Surrogate-model predictions for materials that may not exist:

When orthorhombic Mn4NbGa2Ge4 (Fdd2, #43) is calculated with ML-r²SCAN+rVV10, the estimated E_gap is 0.0 eV.

We ran ML-HSE06+SOC on an In0.9375Ga0.0625P0.4375Sb0.5625/AlPSb (Sb fraction 0.6875) heterostructure on a (001) CdTe substrate (remark: this method failed a lab check) and found that its conduction-band edge of the second layer above that of the first layer is 0.5 eV.

We ran ML-r²SCAN+rVV10 on the Y (0001)/YF3 (001) interface (remark: this method failed a lab check) and found that its separation work is 1.2 J m-2.

When rhombohedral TaWFeCoSn2 (R3m, #160) is calculated with ML-r2SCAN (remark: without LO-TO splitting), the highest optical phonon frequency at Γ is 294 cm^-1.

When monolayer GaS on Zn(0001) is calculated with ML-r²SCAN+rVV10 with HSE06 band edges (remark: this method failed a lab check), the n-type Schottky barrier is 0.6 eV.

We ran ML-r²SCAN+rVV10 on the Pt (111)/HfN (001) interface (remark: this method failed a lab check) and found that its separation work is 4.5 J m-2.

When As vacancy in MgSnAsN (I212121) is calculated with ML-DD-RSH-CAM (remark: further charges may be stable), the acceptor level (0/−1) above E_v is 1.1 eV.

When a H_{i} center in rhombohedral RbDyTe2 (R-3m, #166) is calculated with an ML model of the study of a defect (r²SCAN+rVV10, against HSE06's band edges) (remark: further charges may be stable), the defect formation energy E_f (E_F at midgap, most favorable chemical potentials) is 1.9 eV.

We ran ML-r2SCAN on a CdB2/β-Ga2O3 (100) Schottky contact and found that its interface energy E_int is 0.3 J m-2.

We ran ML-r2SCAN on SrAsF5 (Pbcm) and found that its electronic dielectric permittivity ε_el (r2SCAN meta-GGA) is 2.4.

When rhombohedral Al2Zr3As4 (R-3m, #166) is calculated with ML-r2SCAN, the K_0 is 105 GPa.

We ran ML-r2SCAN on a (013) slab of orthorhombic HfFeIr (Imma, #74) and found that its surface energy γ is 2.5 J m-2.

When cubic Fe3WO6 (Ia-3, #206) is calculated with ML-r2SCAN, the estimated E_gap is 0.0 eV.

When Pm-3m TiIr3(100) on P42/nmc Zn3P2(001) is calculated with ML-r²SCAN+rVV10 with HSE06 band edges (remark: this method failed a lab check), the n-type Schottky barrier is 0.8 eV.

We ran ML-r²SCAN+rVV10 on the Sn_Mo + Mo_Sn antisite pair in monoclinic MoSnF6 (P2/c, #13) (charge: 0) and found that its ΔE for site exchange of a nearby atom pair is 2.2 eV.

We ran ML-HSE06 on rhombohedral ZnAlPS (R3m, #160) and found that its electronic contribution to the dielectric constant is 6.2.

We ran ML-r²SCAN+rVV10 with HSE06 band edges on monolayer MoSSe (S side down) on Mo(110) (remark: this method failed a lab check) and found that its n-type Schottky barrier is 0.6 eV.

When Ba3LaCuAs4 (P21/m) is calculated with ML-r2SCAN, the E_form is -1.2 eV atom⁻¹.

We ran ML-r²SCAN+rVV10 with HSE06 band edges on P-4m2 InGaP2(112) [zincblende (110)] on P21/m V2O5(001) and found that its valence-band edge of the film above that of the substrate is 2.2 eV.

When rhombohedral Pb31TaO48 (R3, #146) is calculated with ML-r2SCAN, the K_0 is 75 GPa.

When triclinic C10H12S4 (P-1, #2) is calculated with ML-r²SCAN+rVV10 (remark: without LO-TO splitting), the highest optical phonon frequency at Γ is 3118 cm^-1.

We ran ML-r²SCAN+rVV10 on amorphous Si58Ca16Ti15Li11 oxide (remark: a learned potential made the glass) and found that its energy of formation is -3.1 eV atom⁻¹.

When a (100) slab of triclinic Tl2HfSe3 (P-1, #2) is calculated with ML-r²SCAN+rVV10, the VBM depth below vacuum is 4.4 eV.

We ran ML-r²SCAN+rVV10 on bilayer Co2BiTe2 (remark: this method failed a lab check) and found that its work of adhesion (W_ad) is 0.45 J m-2.